A fitted model's guesses for materials that may not exist.

ML-r2SCAN+rVV10 predicts that C2/m CuAl(001) on Fm-3m PaAs(100) (remark: this method failed a lab check) has a work of interfacial separation of 2.2 J/m^2.
ML-HSEsol gives tetragonal Mg2TaV3As4 (space group #111) (remark: without LO-TO splitting) a highest Γ-point phonon frequency of 345 cm^-1.